Task: estimate the ML-r2SCAN+rVV10 with HSE06 band edges result for the cubic CdTe (100)/monoclinic ZrS3 (001) heterointerface.
Answer: valence band step from ZrS3 to CdTe 1.66 eV

Q: What does ML-r2SCAN+rVV10 with HSE06 band edges give for the cubic BaF2 (111)/rhombohedral BaSiF6 (10-10) heterointerface?
A: The valence band step from BaSiF6 to BaF2 is 1.05 eV.

Task: estimate the ML-r2SCAN+rVV10 with HSE06 band edges result for P21/m TiS3(001) on I-42d CuGaSe2(101).
Answer: valence band step from CuGaSe2 to TiS3 -0.29 eV

Q: What does ML-r2SCAN+rVV10 with HSE06 band edges give for Ima2 Ca2Ga2O5(010) on F-43m GaP(100)?
A: The valence band step from GaP to Ca2Ga2O5 is -2.11 eV.

Task: estimate the ML-r2SCAN+rVV10 with HSE06 band edges result for the orthorhombic Ag2GeO3 (001)/cubic ScPdSb (110) heterointerface, fit 2.
Answer: valence band step from ScPdSb to Ag2GeO3 -1.42 eV

Q: What does ML-r2SCAN+rVV10 with HSE06 band edges give for the cubic InAs (110)/tetragonal Sr2TiO4 (001) heterointerface?
A: The valence band step from Sr2TiO4 to InAs is 2.28 eV.

Q: What does ML-r2SCAN+rVV10 with HSE06 band edges give for F-43m GaP(110) on P42/mnm GeO2(110)?
A: The valence band step from GeO2 to GaP is 2.44 eV.

Task: estimate the ML-r2SCAN+rVV10 with HSE06 band edges result for the orthorhombic SrHfO3 (010)/tetragonal ThOS (001) heterointerface.
Answer: valence band step from ThOS to SrHfO3 -0.52 eV

Task: estimate the ML-r2SCAN+rVV10 with HSE06 band edges result for the trigonal SnSe2 (0001)/trigonal HfS2 (0001) heterointerface.
Answer: valence band step from HfS2 to SnSe2 0.39 eV

Task: estimate the ML-r2SCAN+rVV10 with HSE06 band edges result for the trigonal SrMg2As2 (0001)/monoclinic Al2O3 (100) heterointerface.
Answer: valence band step from Al2O3 to SrMg2As2 4.14 eV

Task: estimate the ML-r2SCAN+rVV10 with HSE06 band edges result for the cubic SrS (100)/tetragonal Cu2HgSiTe4 (110) heterointerface.
Answer: valence band step from Cu2HgSiTe4 to SrS -1.21 eV

Task: estimate the ML-r2SCAN+rVV10 with HSE06 band edges result for the trigonal PtS2 (0001)/rhombohedral AgScO2 (0001) heterointerface.
Answer: valence band step from AgScO2 to PtS2 -0.22 eV